Crystal & Symmetry & Method & V/N [Å³ per atom] \\
\hline
AuNaC$_{4}$S$_{8}$ & Cmcm & ML-DFT (r2SCAN) & 22 \\
BaAsF$_{5}$ & Imm2 & ML-DFT (r2SCAN) & 17 \\
AgNi$_{7}$Al$_{3}$MgEr$_{3}$ & P$\bar{6}$m2 & ML-DFT (r2SCAN) & 16 \\
NbSi$_{2}$As$_{2}$SeS & Pnma & ML-DFT (r2SCAN) & 22 \\